Machine-learning estimates, not calculations

R-3m CuCrO2(1-102) on Fm-3m BaF2(110) by surrogate r2SCAN+rVV10 -> work of separation W_sep 0.83 J m⁻²